Learned estimates of DFT results (not calculations):

When melt-quenched amorphous HfZrLaOxNy (Hf:Zr:La = 53:25:22, O:N = 50:50) is calculated with ML-r2SCAN+rVV10 (remark: a learned potential made the glass), the E-modulus is 130 GPa.
When the V_Ag defect in Be3Ag6Ge3Te6Se4S2 in C2 (Δμ at the growth limit of lowest defect ΔH_f) is calculated with ML-r2SCAN+rVV10 with HSE06 band edges (remark: further charges may be stable), the formation energy (E_F = E_g/2) is 0.01 eV.
We ran ML-r2SCAN+rVV10 on melt-quenched amorphous Te0.41Al0.35Nb0.24O1.945 (remark: a learned potential made the glass) and found that its E-modulus is 68 GPa.
We ran ML-r2SCAN+U on ZnNi3F8 in C222 (remark: without LO-TO splitting) and found that its highest-frequency Γ mode without LO–TO splitting is 517 cm-1.
When Pm-3m BaZrO3(110) on R-3 ZnPtF6(01-12) is calculated with ML-r2SCAN+rVV10 with HSE06 band edges, the ΔE_v (BaZrO3 relative to ZnPtF6) is 1.37 eV.
We ran ML-DFT (r2SCAN) on the (110) surface of TaPdPt2 in P2/m and found that its work function is 4.86 eV.
We ran ML-r2SCAN on a learned potential's paths on vacancy-mediated Ba self-diffusion in BaSiO3 (barium metasilicate) in C2/c (ion charge: 2, path: the easiest) and found that its migration energy barrier is 1.30 eV.
We ran ML-DFT (r2SCAN) on MgRhPdSb in F-43m and found that its E_f is -0.55 eV per atom.